Caption: Ni0.35Zn0.65O unit cell. ML-estimated maximum zone-centre phonon frequency: 580 cm⁻¹.